compound; space group; method; work function [eV]
Fe3GaAl4 (103); P4/mmm; ML-DFT-r2SCAN; 4.43